Properties predicted by machine learning

| compound | theory | remark | result |
|---|---|---|---|
| junction between InAs and Al0.4375Ga0.5625As0.125Sb0.875 on a (001) GaSb substrate | ML-HSE06+SOC | this method failed a lab check | band offset VBM(InAs) − VBM(Al0.4375Ga0.5625As0.125Sb0.875) -0.36 eV |
| junction between In0.125Ga0.875As0.4375P0.5625 and AlP0.9375Sb0.0625 on a (001) GaP0.875Sb0.125 substrate | ML-HSE06+SOC | this method failed a lab check | band offset VBM(In0.125Ga0.875As0.4375P0.5625) − VBM(AlP0.9375Sb0.0625) 0.59 eV |
| junction between GaAs0.25Sb0.75 and In0.9375Ga0.0625As on a (001) GaAs substrate | ML-HSE06+SOC | this method failed a lab check | band offset VBM(GaAs0.25Sb0.75) − VBM(In0.9375Ga0.0625As) 0.58 eV |
| junction between CdSe0.0625Te0.9375 and Hg0.5Mg0.5S0.25Te0.75 on a (001) CdTe substrate | ML-HSE06+SOC | this method failed a lab check | band offset VBM(CdSe0.0625Te0.9375) − VBM(Hg0.5Mg0.5S0.25Te0.75) 0.08 eV |
| junction between In0.4375Ga0.5625As and Al0.125Ga0.875As on a (001) GaAs substrate | ML-HSE06+SOC | this method failed a lab check | band offset VBM(In0.4375Ga0.5625As) − VBM(Al0.125Ga0.875As) 0.24 eV |
| junction between GaSb and In0.4375Ga0.5625As0.25Sb0.75 on a (001) GaSb substrate | ML-HSE06+SOC | this method failed a lab check | band offset VBM(GaSb) − VBM(In0.4375Ga0.5625As0.25Sb0.75) 0.04 eV |
| In0.875Ga0.125P/Al0.0625Ga0.9375P on In0.0625Al0.9375Sb(001) | ML-HSE06+SOC | this method failed a lab check | band offset VBM(In0.875Ga0.125P) − VBM(Al0.0625Ga0.9375P) -0.31 eV |
| GaAs0.3125Sb0.6875/In0.5Ga0.5P on GaAs(001) | ML-HSE06+SOC | this method failed a lab check | band offset VBM(GaAs0.3125Sb0.6875) − VBM(In0.5Ga0.5P) 1.31 eV |